Learned estimates of DFT results for known or invented materials:

With ML-hybrid DFT (HSE06), we obtain for Ni replacing O in cuprite Cu2O (remark: further charges may be stable) a transition level above valence band (+1/0) of 0.1 eV. Calculations on In vacancy in K2NaInSb2 [Cmce] with ML-r2SCAN with HSE06 band edges (remark: further charges may be stable) yield a transition level above valence band (+1/0) of 0.5 eV. Calculations on a Sb-on-Al antisite in Ca3AlSb3 [Cmce, orthorhombic] with ML-hybrid DFT (HSE06) (remark: further charges may be stable) yield a transition level above valence band (+1/0) of 0.4 eV. With ML-hybrid DFT (HSE06), we obtain for a Sb-on-Al antisite in ordered AlSb0.5As0.5 [P-4m2, tetragonal] (remark: further charges may be stable) a transition level above valence band (+1/0) of 0.9 eV. With ML-r2SCAN with HSE06 band edges, we obtain for an Al-on-Se antisite in BaAl4Se7 [Pmn21, orthorhombic] (remark: further charges may be stable) a transition level above valence band (+1/0) of 1.9 eV. Calculations on interstitial N in ZnBeSi2N4 [Pc] with ML-r2SCAN with HSE06 band edges (remark: further charges may be stable) yield a transition level above valence band (+1/0) of 2.2 eV. With ML-r2SCAN with HSE06 band edges, we obtain for F on O's site in CaO [Fm-3m] (remark: further charges may be stable) a transition level above valence band (+1/0) of 5.3 eV. With ML-DD-RSH-CAM, we obtain for Sb replacing Si in Ge2SiN4 [Imma, orthorhombic] (remark: further charges may be stable) a transition level above valence band (+1/0) of 3.8 eV.